Calculated results with some random noise added

At the approximate hybrid DFT (HSE06) level, a hydrogen interstitial complexed with a carbon interstitial in C [Fd-3m] shows a transition level above valence band (+1/0) of 1.27 eV.

According to approximate hybrid DFT (HSE06), a silicon dopant on a scandium site complexed with a fluorine dopant on an oxygen site in cubic Sc2O3 has a transition level above valence band (+2/0) of 5 eV.